Q: What does ML-r²SCAN+rVV10 give for amorphous 37.9In2O3–45.5ZnO–12.4SiO2–4.1SnO2 (mol%) (remark: a learned potential made the glass)?
A: The elastic modulus (E) is 101 GPa.